Surrogate-model predictions

rhombohedral RbLaS2(0001) covered by cubic strontium chloride (111)
functional: ML-r2SCAN+rVV10
interface separation energy: 0.14 J m-2

orthorhombic RbO(001) covered by tetragonal germanium dioxide (100)
functional: ML-r2SCAN+rVV10
interface separation energy: 0.52 J m-2